{"formula": "amorphous Ge23Te41S36", "xc": "ML-r²SCAN+rVV10", "remark": "a learned potential made the glass", "volumetric mass density [g/cc]": 4.23}